Approximate values: calculated results with some random noise added.

In this work, the conduction-band edge of In₀.₀₆₂₅Ga₀.₉₃₇₅As₀.₈₁₂₅P₀.₁₈₇₅ above that of In₀.₃₁₂₅Al₀.₃₇₅Ga₀.₃₁₂₅As for the In₀.₃₁₂₅Al₀.₃₇₅Ga₀.₃₁₂₅As/In₀.₀₆₂₅Ga₀.₉₃₇₅As₀.₈₁₂₅P₀.₁₈₇₅ interface, coherently strained to (001)-oriented GaAs at the approximate HSE06+SOC level is 0.0 eV.
If approximate r2SCAN meta-GGA is used for migration of the Sn interstitial in wurtzite gallium nitride (doubly positive), the resulting upper bound on the 3D migration barrier is 2.6 eV.
The segregation energy with respect to a bulk site for sample 4 of the a-Ti₀.₃₃(Si,Ge)0.67/Si₀.₅Ge₀.₅ contact stack with P in place of Ge in the film (site 5, coordination shell of 3 Ti, 2 Ge and 1 Si), according to approximate HSE06+SOC, is about -1.6 eV.
In approximate HSE06 (Ansatz, on a learned potential's structure, mesh ang: 24), the segregation energy normalized by the number of defects associated with a Σ3(112) grain boundary in W with H in hole 3 and Si for its tight atom is about 0.0 eV.
In this work, the relative energy (substituting for In in atomic layer 3 of InP, vs. main interface site) for magnesium sitting on gallium or indium sites where the In₀.₅Ga₀.₅As layer meets the underlying InP(001) (1.43 × 10¹⁴ atoms per square centimeter) at the approximate r2SCAN meta-GGA level is 0.05 eV.
Note that the approximate HSE06 hybrid DFT metastable trap depth E_c − E_t (1-/0) for the vacancy-N pair (v_Al–N_O) in rhombohedral lanthanum aluminate (R-3c, No. 167) is 3.0 eV.
[approximate r2SCAN with HSE06 band edges] The electron barrier height for the Nb₃Ga/diamond (001) interface (remark: this method failed its lab check) is about 3.4 eV.
The predicted interfacial work of separation for AlB2-type ThNi₂ (10-11) covered by tetragonal Nb₅Si₃ (100), using approximate r2SCAN+rVV10, is about 3.62 J/m^2.
Q: What is the approximate r2SCAN with HSE06 band edges hole barrier height for the WNi₄/InGaP₂ (001) interface (remark: this method failed its lab check)? A: 0.6 eV.
With approximate r2SCAN+rVV10 with HSE06 band edges, the conduction-band edge of MoO₃ above that of ZrNCl for MoO3 on ZrNCl (remark: unreliable, as it has next to no gap) is about -1.75 eV.
The approximate r2SCAN meta-GGA trap level E_t − E_v (4-/3-) for a silicon–nitrogen divacancy (v_Si–v_N) in β-silicon nitride (P6₃/m, No. 176) (remark: v_N–v_Si(-4) may not be converged; at or just beyond a band edge in HSE06) is about 5.32 eV.
The entry for corundum-structured Al₂O₃ (0001) with an Au (111) overlayer records the approximate r2SCAN+rVV10 with HSE06 band edges electron barrier height as about 6.6 eV.
The approximate HSE06 hybrid DFT number for the ΔE_seg (GaAs bulk → interface) of F as an interstitial at the interface of Al0.25Ga0.75As on GaAs(001) (1.56×10¹⁴ per cm²) is -0.7 eV.
For a system consisting of monolayer WSTe stacked on monolayer WSSe (remark: this method failed a lab check: barrier for holes), the approximate r2SCAN+rVV10 with HSE06 band edges valence-band edge of WSSe above that of WSTe is about -0.94 eV.
Next is monolayer HfSSe stacked on monolayer WS₂ (remark: this method failed a lab check: barrier for holes), where approximate r2SCAN+rVV10 with HSE06 band edges puts the valence-band edge of WS₂ above that of HfSSe at 0.46 eV.
The table lists the approximate r2SCAN (VASP, relaxed) ΔΦ_Bn for silicon contacted by amorphous Zr₀.₅₀Si₀.₅₀ (sample 1) with Al in place of Si at site 1 of plane 2 (4 neighboring Si atoms) as about 0.24 eV.
Going by approximate r2SCAN (VASP, relaxed), the segregation energy with respect to a bulk site for the As_Si defect coordinated to 1 Ti and 4 Si at site 1 in plane 2 of Si/a-Ti₀.₅₀Si₀.₅₀ junction sample 11 should be -0.3 eV.
Entry for the N–vacancy pair moving on the S sublattice in bulk 2H-molybdenum disulfide (singly negative, unpaired electrons: 2): approximate r2SCAN meta-GGA maximum E_saddle among steps that move the dopant = 2.92 eV.
